Task: estimate the ML-r2SCAN with HSE06 band edges result for O vacancy in Bi2O3 (Cm) (in the growth that favours it most) (remark: further charges may be stable).
Answer: formation energy with Fermi level in mid gap -0.47 eV

Q: What does ML-r²SCAN give for the (20-1) surface of Ca2Bi2O2S3 (C2/m)?
A: The ionization potential is 5.18 eV.

Task: estimate the ML-HSE result for a RbCdBr3(011) slab (No. 62) (from the bulk band edges).
Answer: ionization potential 7.31 eV

Q: What does ML-r²SCAN give for Ba4Pt (P4/nbm)?
A: The estimated band gap is 0.00 eV.

Q: What does ML-r²SCAN give for the Ge (001)/RhSb interface?
A: The interface energy is 0.63 J/m².

Q: What does ML-r2SCAN+rVV10 give for an Os (10-10) contact to monolayer ZrSe2?
A: The unrelaxed work of separation is 1.67 J/m².

Q: What does ML-r²SCAN give for a CuMgF5(111) slab (No. 2)?
A: The surface energy is 0.55 J/m².

Q: What does ML-r2SCAN+rVV10 with HSE06 band edges give for a Co dopant on a Mg site (Co(Mg)) in Mg2CdZnSe4 (No. 121) (remark: further charges may be stable)?
A: The transition level above valence band (0/-1) is 2.79 eV.

Task: estimate the ML-HSE result for HgZnTe2 (No. 115).
Answer: estimated band gap 0.95 eV

Q: What does ML-r²SCAN give for the (001) surface of Sn3Al12S20 (Pmn21)?
A: The surface energy is 0.33 J/m².

Task: estimate the ML-r²SCAN result for LiTaFe2P2 (No. 99).
Answer: energy of formation -0.57 eV per atom

Task: estimate the ML model of a dielectric-dependent hybrid with spin–orbit coupling result for the LaScxLu1−xO3 (x = 0.25)/AgNbO3 heterojunction (substrate: NdGaO3(001)) (remark: this method failed a lab check).
Answer: electron barrier from the first layer into the second -3.85 eV